Machine-learning estimates, not calculations

1. β-Si3N4, nearest-neighbour configuration of the Be interstitial and the O_i defect: estimated HSE06 binding energy (positive if they attract) (Be_i(+2) + O_i(-1) → Be_i–O_i(+1)) 2.35 eV
2. silicon, interstitial Si atom and a single N interstitial side by side: ML-estimated HSE06 binding energy (Fermi level at mid-gap) 3.37 eV
3. β-Ga2O3, extra Ni atom between lattice sites immediately neighbouring one Ga atom in an interstitial position: estimated HSE06 pair binding energy (Ga_i(+3) + Ni_i(+2) → Ga_i–Ni_i(+5)) -1.7 eV
4. rutile SnO2 (space group P42/mnm), S_O-N_i complex: ML-predicted HSE06 equilibrium binding energy at mid-gap 0.41 eV
5. SiGe (space group F-43m), Y on interstitial sites, q = +3, ordered zinc-blende: ML-HSE06 migration barrier 1.67 eV
6. wurtzite AlN (space group P63mc), S at a site normally held by N with the Cl-on-N substitution as its nearest neighbour: ML-estimated HSE06 binding energy of the complex formed via Cl_N(+2) + S_N(+1) → Cl_N–S_N(+3) -0.95 eV
7. InGaZnO4 (space group P2/m), Mn on In's site next to interstitial Mn, an ordered alloy: ML-predicted HSE06 binding energy (positive if they attract) (between neutral defects) 0.51 eV
8. GaN, As interstitial in the +5 charge state, wurtzite: ML-estimated r2SCAN migration barrier 2.1 eV
9. ZrO2 (space group P21/c), mobile interstitial Fe in the +2 charge state, monoclinic: ML-predicted r2SCAN migration barrier 3.24 eV
10. α-Al2O3, substitutional Ti on the Al sublattice next to W in place of one Al atom: surrogate HSE06 (remark: shallow levels aren't counted) +3/+2 ionization level above the VBM 2.86 eV
11. bixbyite In2O3, W_In-W_In pair: ML-estimated HSE06 stabilization energy of the pair in W_In(+3) + W_In(+3) + 2 e⁻ → W_In–W_In(+4) -0.97 eV
12. zircon-type ZrSiO4, Sc on the Zr sublattice and an interstitial C atom on neighbouring sites: ML-predicted HSE06 (remark: shallow levels aren't counted) transition level above valence band (0/-1) 3.91 eV